Calculated results with some random noise added

GaN, pair made of a N self-interstitial and a Ge substitutional on Ga by approximate HSE => E_b (neutral pair from neutral constituents, positive = bound) 1.91 eV
o-HfO2 (Pca21, #29), oxygen–hafnium divacancy by approximate HSE (remark: the host may rearrange around v_Hf–v_O(+2); a lower state of v_Hf–v_O(+2) may be missing; v_Hf(0) can rearrange into a lower defect; the host may rearrange around v_Hf(0); v_Hf can rearrange into a lower defect) => E_b (v_Hf× + v_O•• ⇌ (v_Hf–v_O)••, positive = bound) 1.49 eV